Surrogate-model predictions

crystal; functional; remark; ideal work of separation [J m-2]
NdPt2(100) covered by TiTc(111); estimated r2SCAN+rVV10; -; 4.05
Rb2HgO2(001) covered by MoC(10-10); estimated r2SCAN+rVV10; this method failed a lab check: work of separation; 0.43